Surrogate-model predictions for real and hypothetical materials.

Na₆PdH₈ (space group Fm3̄m) was studied in ML-r²SCAN, where its formation energy equals -0.24 eV per atom.